ML estimates for real and hypothetical materials (not simulated directly).

With ML-HSE, we obtain for NiPt2TiO7 (C2) an estimated band-gap energy of 2.46 eV.
With ML-HSE, we obtain for tetragonal CaTaO2N (I4/mcm) an estimated band-gap energy of 2.03 eV.
Calculations on KTaW6S14 (P-6) with ML-HSE yield an estimated band-gap energy of 2.13 eV.
Calculations on orthorhombic ScCaZnN (Cmcm) with ML-HSE yield an estimated band-gap energy of 0.00 eV.
With ML-HSE, we obtain for orthorhombic CsRbNi2Cl6 (Pmn21) an estimated band-gap energy of 4.16 eV.
With ML-HSE, we obtain for CuSc2GaO5 (P-6m2) an estimated band-gap energy of 3.05 eV.
With ML-HSE06+D3, we obtain for trigonal GeAs4O7 (P-3m1) an estimated band-gap energy of 3.77 eV.
With ML-HSE, we obtain for Cd3GeTe5 (P1) an estimated band-gap energy of 1.33 eV.
Calculations on tetragonal NdTeF (P4/nmm) with ML-DD-r2SCANH (remark: 4f levels left out) yield an estimated band-gap energy of 1.38 eV.
Calculations on Y3Bi2Te (I4/mmm) with ML-HSE yield an estimated band-gap energy of 0.00 eV.
Calculations on tetragonal Tl2SrU2O7 (I4/mmm) with ML-HSE yield an estimated band-gap energy of 3.25 eV.
Calculations on MgBe6CdHg2Te10 (Cc) with ML-DD-r2SCANH with spin-orbit coupling yield an estimated band-gap energy of 2.38 eV.